At the ML-r²SCAN level, a (110)-oriented surface of Bi3FeO6 (Cmc21, orthorhombic) shows an ionization energy of 5.2 eV.
At the ML-r2SCAN with HSE06's shift level, amorphous In0.49Sr0.39Zr0.12OxNy (N/(N+O) = 0.53) (remark: a learned potential made the glass; this method failed a lab check) shows a predicted optical band gap (Tauc) of 2.2 eV.
At the ML-r2SCAN+rVV10 with HSE06 band edges level, As vacancy in Ru2AsP3 (Pm) (in the growth that favours it most) (remark: further charges may be stable) shows a formation energy ΔEf with the Fermi level at the center of the bandgap of 2.9 eV.
At the ML-r2SCAN+U and HSE06 level, MgFeTi2O6 (R3, rhombohedral) shows an ε∞ of 4.8.
At the ML-r²SCAN level, Zr4Pd3Au (Pm, monoclinic) shows a predicted band gap Eg of 0.0 eV.
According to ML-r²SCAN, La3YIn2 (Pmc21, orthorhombic) has a plasma energy ħω_p of 1.7 eV.
At the ML-r2SCAN+rVV10 level, a (10-1)-oriented surface of K2CaSnSe4 (C2, monoclinic) shows a surface energy of 0.3 J/m2.
At the ML-r²SCAN level, Ce3YGa4O12 (R3c, rhombohedral) shows a heat of formation of -3.0 eV/atom.
According to ML-r2SCAN+rVV10 with HSE06 band edges, MgF2(110) covered by Ta(110) has an electron injection barrier of 2.6 eV.
According to ML-r2SCAN+rVV10, amorphous Hf0.86Al0.14OxNy (N/(N+O) = 0.5) (remark: a learned potential made the glass) has a ΔEf of -2.6 eV/atom.
According to ML-r2SCAN+rVV10, BaScAuS3 (Cmcm, orthorhombic) has a G of 32 GPa.
According to ML-DD-RSH-CAM, As on the S site (As(S)) in gallium monosulfide (C2/c, monoclinic) (remark: further charges may be stable) has a (0/-1) defect level above the top of the valence band of 0.9 eV.
At the ML-r2SCAN+rVV10 level, C12H14O16Zn3 (P-1) shows an effective mass of a hole (m*h) of 12 m₀.
According to ML-r2SCAN+D4, a (2-1-16)-oriented surface of thallium antimony disulfide (R-3, rhombohedral) has a surface energy of 0.2 J/m2.
According to ML-r²SCAN, a (10-1)-oriented surface of CoMg6O12 (P2/m, monoclinic) has an ionization energy of 5.8 eV.
According to ML-r2SCAN+rVV10, C8H12I4CuN6 (P3, trigonal) has a heat of formation of -0.1 eV/atom.